ML-r2SCAN meta-GGA predicts that La3Tc on an alumina substrate (remark: a learned potential made the glass; this method failed a lab check) has an effective work function of 3.3 eV.